- Al3CoCu (space group P3m1), (01-13)-oriented surface: ML-r²SCAN work function φ 4.51 eV
- BiTeY2 (space group P6_3/mmc), (10-11)-oriented surface: ML-r²SCAN work function φ 3.45 eV
- Ge3LiSr2 (space group Fmmm), (012)-oriented surface: ML-r²SCAN work function φ 3.27 eV
- Ir5Nd3Zn2 (space group P-1), (001)-oriented surface: ML-r²SCAN work function φ 3.36 eV